Within ML-r2SCAN with HSE06 band edges, As-site C in FeAs4 (space group C2221, #20) (remark: further charges may be stable) is found to have a transition level above valence band (+1/0) of 0.64 eV.
Within ML-DFT-PBEsol, Mg4GaSn (space group C2/m) is found to have a bulk modulus of 45.4 GPa.
Within an ML model of the study of a defect (r2SCAN+rVV10, against HSE06's band edges), Si-site P in HgAg2SiSe3S (space group Cm, #8) (remark: further charges may be stable) is found to have a defect's formation energy in mid-gap, under the growth that favours it of 0.54 eV.
Within ML-RPBE, the (101) facet of Sn4Cu2La3 (space group C2/m, #12) is found to have an adsorption energy of H by RPBE of -0.34 eV.
CuPdSnS4 (space group Imma) was studied in ML-DFT (r2SCAN), where its estimated band gap equals 0.00 eV.
An Ag antisite on the S site in Hf3Ag4S8 (space group P4332, #212) was studied in ML-DD-RSH-CAM (remark: further charges may be stable), where its transition level above valence band (0/-1) equals 2.08 eV.
Within ML-DFT (r2SCAN), Zr2NiLiF11 (space group P-1, #2) is found to have a hole mass of 38 m_e.
Within ML-r2SCAN+rVV10, CsDyGeSe4 (space group P212121) (remark: without LO-TO splitting) is found to have a highest zone-center phonon of 300 cm⁻¹.
Within ML-DFT (r2SCAN), Cu at infinite dilution in aluminum (space group P63/mmc, #194) is found to have a heat of solution from its element of -0.01 eV.
Within ML-DFT (r2SCAN), a-(SiO2)0.97(MgO)0.03 (remark: a learned potential made the glass) is found to have a static dielectric constant of 3.93.
Within ML-DFT (r2SCAN), a neutral vacancy on the O sublattice in Cd2SrO3 (space group Pmmn, #59) (O-rich limit) is found to have a formation energy of 3.36 eV.
SrBi3O4Cl3 (space group I4mm) was studied in ML-hybrid DFT (HSE06), where its estimated band gap equals 2.29 eV.
A La self-interstitial in lanthanum fluoride (space group Pnma, #62) was studied in ML-r2SCAN with HSE06 band edges (remark: further charges may be stable), where its transition level above valence band (+1/0) equals 7.78 eV.
Ta2AlC on β-Ga2O3(100) was studied in ML-DFT (r2SCAN), where its interface energy equals -1.23 J/m².
Within ML-r2SCAN+rVV10, a film of bct In(101) on monoclinic Bi2O3(010) (remark: this method failed a lab check) is found to have a work of separation of 0.50 J/m².
TlLiNaCsF6 (space group P21, #4) was studied in ML-hybrid DFT (HSE06), where its estimated band gap equals 5.33 eV.